Within ML-DFT (r2SCAN), Mn3Co5Ni8Ge7 (P-31m) is found to have a Debye temperature of 376 K.
BaSr$_{3}$Ti$_{4}$O$_{12}$ (I4mm) was studied in ML-DFT (r2SCAN), where its Debye temperature equals 612 K.
Within ML-r2SCAN+U, In$_{2}$Te$_{3}$O$_{8}$ (C2/m) is found to have a Debye temperature of 259 K.
Within ML-DFT (r2SCAN), Mg$_{2}$Ti$_{2}$CAl$_{2}$ (I4/mmm) is found to have a Debye temperature of 572 K.
Ti6Zn3NiGe2C4 (I4mm) was studied in ML-DFT (r2SCAN), where its Debye temperature equals 587 K.
Within ML-DFT (r2SCAN), FeCoGe2 (P6/mmm) is found to have a Debye temperature of 443 K.
Ru6Fe16Si7 (Fm-3m) was studied in ML-DFT (r2SCAN), where its Debye temperature equals 461 K.
Within ML-DFT (r2SCAN), AgGaY$_{4}$S$_{8}$ (F$\bar{4}$3m) is found to have a Debye temperature of 289 K.
YNiGe (Cmcm) was studied in ML-DFT (r2SCAN), where its Debye temperature equals 379 K.
Within ML-DFT (r2SCAN), In$_{8}$IrPt$_{2}$Ag (P2/m) is found to have a Debye temperature of 195 K.
Sr$_{5}$Ge$_{2}$Sn (I4/mcm) was studied in ML-DFT (r2SCAN), where its Debye temperature equals 239 K.
Cu$_{4}$Si$_{9}$BiPd$_{2}$Au$_{2}$ (P2$_{1}$/m) was studied in ML-DFT (r2SCAN), where its Debye temperature equals 322 K.